| crystal | space group | case | method | remark | result |
|---|---|---|---|---|---|
| AgBe2AlTe4 | I-42m | interstitial H | an ML model of the study of a defect (r²SCAN+rVV10, against HSE06's band edges) | further charges may be stable | ΔHf of the defect at EF = E_VBM + Eg/2 in its most favorable growth limit 1.4 eV |
| orthorhombic ordered CdTe0.75Se0.25 | Pmn2_1, #31 | Se self-interstitial, under the most favorable growth conditions for the defect | ML-r²SCAN+rVV10 with HSE06 band edges | further charges may be stable | E_form (EF at midgap) 1.5 eV |
| monoclinic Cs4WS5 | P2_1, #4 | S vacancy, under the most favorable growth conditions for the defect | ML-r²SCAN with HSE06 band edges | further charges may be stable | E_form (EF at midgap) 0.5 eV |
| cubic ordered BaZr0.5Ti0.5O3 | Fm-3m, #225 | substitutional Tm on the Ba site, under the most favorable growth conditions for the defect | ML-r²SCAN with HSE06 band edges | further charges may be stable | E_form (EF at midgap) 0.0 eV |
| RbYS2 | R-3m | Sr on Rb's site, in the growth that favours it most | ML-r²SCAN+rVV10 with HSE06 band edges | further charges may be stable | E_form (EF at midgap) -0.8 eV |
| SrIn2S4 | Fddd | In on Sr's site, in the growth that favours it most | ML-r²SCAN+rVV10 with HSE06 band edges | further charges may be stable | E_form (EF at midgap) 1.2 eV |
| tetragonal potassium uranate | I4/mmm, #139 | substitutional Cl on the O site, under the most favorable growth conditions for the defect | ML-r²SCAN with HSE06 band edges | further charges may be stable | E_form (EF at midgap) 1.1 eV |
| orthorhombic ordered MgSe0.8S0.2 | Immm, #71 | substitutional F on the S site, under the most favorable growth conditions for the defect | ML-r²SCAN with HSE06 band edges | further charges may be stable | E_form (EF at midgap) 0.3 eV |